ML estimates for real and hypothetical materials (not first-principles results)

With ML-DFT (r2SCAN), we obtain for the (231) surface of GaRh4 in I4/m a specific surface energy of 2.10 J m-2.
Calculations on an amorphous SiO2/HfO2 gate stack with 75% Ta–25% Zr oxide dipole layer with ML-DFT (r2SCAN) (remark: a learned potential made the glass; this method failed a lab check; the HfO2 is largely crystalline) yield a Vth change of -0.155 V.